Surrogate-model predictions

The Ca_Hf–Be_Hf center in ordered Hf0.5Zr0.5O2 (space group Pc, no. 7) (atomically ordered alloy) was studied in estimated HSE06 (remark: shallow levels aren't counted), where its ε(+/0) − Ev equals 0.77 eV.

The Li_i–I_N center in AlN was studied in ML-predicted HSE06 (remark: shallow levels aren't counted), where its ε(3+/+) − Ev equals 3.68 eV.

Within ML-HSE06, Cd on Sr's site next to a vacancy of Sr in tetragonal SrTiO3 (space group I4/mcm) (remark: shallow levels aren't counted) is found to have an ε(+/0) − Ev of 0.47 eV.

Within surrogate HSE06, the Y_Si–Li_Si center in 4H-SiC (space group P63mc, no. 186) (remark: shallow levels aren't counted) is found to have an ε(-/2-) − Ev of 1.45 eV.

Within surrogate HSE06, the Be_Zn–Be_Zn center in sphalerite (ZnS) (remark: shallow levels aren't counted) is found to have an ε(+/0) − Ev of 0.25 eV.

Within ML-estimated HSE06, the v_O–I_N center in sinoite (Si2N2O) (remark: shallow levels aren't counted) is found to have an ε(2+/0) − Ev of 3.41 eV.

Within surrogate HSE06, the Li_i–Fe_Al center in theta-Al2O3 (remark: shallow levels aren't counted) is found to have an ε(0/-) − Ev of 5.66 eV.

As on N's site next to Ga on N's site in wurtzite GaN (space group P63mc) was studied in surrogate HSE06 (remark: shallow levels aren't counted), where its ε(+/0) − Ev equals 1.87 eV.

S on O's site next to Se on O's site in beta-Ga2O3 (space group C2/m) was studied in surrogate HSE06 (remark: shallow levels aren't counted), where its ε(4+/2+) − Ev equals 0.96 eV.

Al on Si's site next to a vacancy of Si in HfSiO4 (space group I41/amd) was studied in ML-estimated HSE06 (remark: shallow levels aren't counted), where its ε(0/-) − Ev equals 1.22 eV.

Within ML-HSE06, the Se_P–Ga_P center in InP (remark: shallow levels aren't counted) is found to have an ε(+/0) − Ev of 0.6 eV.

Within ML-HSE06, Zn on Be's site next to interstitial Na in wurtzite BeO (space group P63mc) (remark: shallow levels aren't counted) is found to have an ε(-/3-) − Ev of 9.48 eV.

Within ML-HSE06, the Sb_In–Nb_In center in bixbyite In2O3 (remark: shallow levels aren't counted) is found to have an ε(4+/3+) − Ev of 2.31 eV.

Within ML-HSE06, Ag on La's site next to Si on La's site in hexagonal La2O3 (space group P-3m1) (remark: shallow levels aren't counted) is found to have an ε(2+/+) − Ev of 0.36 eV.

Within surrogate HSE06, the Cu_i–Ta_Zn center in ZnTe (remark: shallow levels aren't counted) is found to have an ε(0/-) − Ev of 2.22 eV.

Interstitial Cu next to interstitial N in monoclinic HfO2 (space group P21/c) was studied in ML-estimated HSE06 (remark: shallow levels aren't counted), where its ε(2-/4-) − Ev equals 5.5 eV.

The F_As–Ba_Ga center in GaAs was studied in ML-predicted HSE06 (remark: shallow levels aren't counted), where its ε(+/-) − Ev equals 0.94 eV.

Within estimated HSE06, the Te_O–Ga_Ge center in rutile GeO2 (remark: shallow levels aren't counted) is found to have an ε(4+/3+) − Ev of 0.1 eV.

The Te_O–Mg_Sn center in rutile SnO2 was studied in ML-estimated HSE06 (remark: shallow levels aren't counted), where its ε(0/-) − Ev equals 2.17 eV.

Within ML-predicted HSE06, vanadium at an interstitial site neighboring an Al substitutional in cubic diamond (C) (remark: shallow levels aren't counted) is found to have an ε(+/0) − Ev of 3.01 eV.

The C_La–B_Al center in rhombohedral perovskite LaAlO3 was studied in ML-HSE06 (remark: shallow levels aren't counted), where its ε(+/-) − Ev equals 3.48 eV.

Within ML-estimated HSE06, the I_O–C_Zn center in ZnO (remark: shallow levels aren't counted) is found to have an ε(+/0) − Ev of 2.52 eV.

The Sr_Si–S_O center in alpha-quartz SiO2 (space group P3221, no. 154) was studied in ML-HSE06 (remark: shallow levels aren't counted), where its ε(+/0) − Ev equals 2.66 eV.

Br on S's site next to a vacancy of Mo in 2H-MoS2 (space group P63/mmc) was studied in ML-estimated HSE06 (remark: shallow levels aren't counted), where its ε(0/-) − Ev equals 0.38 eV.

The N_Se–Cu_Zn center in ZnSe was studied in estimated HSE06 (remark: shallow levels aren't counted), where its ε(-/2-) − Ev equals 1.18 eV.

Within surrogate HSE06, Li on Ce's site next to Sr on Ce's site in ceria (CeO2) (space group Fm-3m) (remark: shallow levels aren't counted) is found to have an ε(-/2-) − Ev of 1.18 eV.

Within ML-HSE06, Mo on Ga's site next to interstitial O in zinc-blende GaP (space group F-43m) (remark: shallow levels aren't counted) is found to have an ε(2+/+) − Ev of 0.25 eV.

Within estimated HSE06, the Li_i–S_N center in beta-Si3N4 (remark: shallow levels aren't counted) is found to have an ε(2+/0) − Ev of 3.45 eV.

C on B's site next to Hf on B's site in h-BN (space group P63/mmc) was studied in surrogate HSE06 (remark: shallow levels aren't counted), where its ε(0/-) − Ev equals 4.56 eV.

Within surrogate HSE06, the In_Ge–Al_Ge center in zinc-blende Si0.5Ge0.5 (atomically ordered alloy) (remark: shallow levels aren't counted) is found to have an ε(0/-) − Ev of 0.07 eV.

Within ML-predicted HSE06, the Re_Zn–Lu_Ga center in InGaZnO4 (space group P2/m, no. 10) (atomically ordered alloy) (remark: shallow levels aren't counted) is found to have an ε(4+/3+) − Ev of 0.93 eV.

Within estimated HSE06, Cd on W's site next to Te on Se's site in 2H-WSe2 (space group P63/mmc) (remark: shallow levels aren't counted) is found to have an ε(+/0) − Ev of 0 eV.